About these data: all values are estimated by a machine-learned model of the named method and are neither calculated nor measured. Some random noise has been added.

Going by estimated DFT-HSE06, the E_b (neutral defects, positive = bound) for bismuth substituting for oxygen next to lithium substituting for aluminum in alpha-Al2O3 should be 5.8 eV.
Checked the estimated DFT-HSE06 binding energy (energy released when two neutral defects form a neutral pair) for Sb occupying one S site and an extra Mo atom on the monolayer on neighbouring sites in 1L-MoS2 and got about 0.92 eV.
Property: binding energy (positive if they attract) (between neutral defects); system: Ru on La's site next to Ti on La's site in rhombohedral LaAlO3 (R-3c); estimated DFT-HSE06 value: 1.16 eV.
According to estimated DFT-HSE06, the binding energy (neutral defects, positive = bound) for a H atom occupying an O lattice site complexed with a Ti atom occupying a Zn lattice site in B4 ZnO equals -0.4 eV.
In estimated DFT-HSE06, the binding energy (positive if they attract) (between neutral defects) associated with a Mo substitutional on Hf adjacent to a Sc substitutional on Hf in ferroelectric orthorhombic hafnia is 2.1 eV.
Within estimated DFT-HSE06, the binding energy (drop in energy from two distant neutral defects to one neutral pair) for the nearest-neighbour pair of the Mo vacancy and the Li-on-Te substitution in 1L-MoTe2 comes to about 1.9 eV.
Note that the estimated DFT-HSE06 binding energy (energy released on pairing) for neutral defects for chromium incorporated on the indium sublattice paired with fluorine in an interstitial position (Cr_In–F_i) in bixbyite indium(III) oxide is 1.98 eV.
Here the pairing energy for neutral pair from neutral constituents (energy cost of separating the pair) for a nitrogen–antimony defect pair (N_O–Sb_O) in quartz (silica) (P3221) is given by estimated DFT-HSE06 as about 1.62 eV.
The binding energy (positive if they attract) (between neutral defects) that estimated DFT-HSE06 assigns to the S_O–Cu_i complex in beta-Ga2O3 is -0.8 eV.
In this work, the binding energy (positive if they attract) (between neutral defects) for Nb_i–Cl_O in antiferrodistortive TiSrO3 at the estimated DFT-HSE06 level is -0.12 eV.
We report the estimated DFT-HSE06 pairing energy (neutral pair from neutral constituents, positive if bound) for the (Hf_i + Bi_Ga) complex in wurtzite GaN as 0.7 eV.
System: a vacant W site and the Mo adatom in adjacent positions in the 1L-WSe2 lattice; functional: estimated DFT-HSE06; pair dissociation energy (energy needed to split the neutral pair into isolated neutral defects): 6.2 eV.
In this work, the binding energy (positive if they attract) (between neutral defects) for a H substitutional on O next to Na in an interstitial position in zircon-type HfSiO₄ at the estimated DFT-HSE06 level is 3.3 eV.
If estimated DFT-HSE06 is used for a complex of an adsorbed Ag atom and S at a site normally held by Mo at nearest-neighbour separation in 1L-MoTe2, the resulting binding energy (energy released when two neutral defects form a neutral pair) is 1.6 eV.
This section concerns the Sb-Zn pair (Sb_O–Znᵢ) in ceria (CeO₂), whose pair binding energy (isolated defects minus complex) for neutral defects in estimated DFT-HSE06 is about 1.49 eV.
Question: For Si_B–Bi_As in cubic BAs, what is the pairing energy (neutral defects, positive means attraction) in estimated DFT-HSE06? Answer: -0.2 eV.
With exchange and correlation described by estimated DFT-HSE06, the binding energy of the complex (neutral pair from neutral constituents, energy released on pairing) for the La(Sn)–W(i) complex in tetragonal tin monoxide is about -0.12 eV.
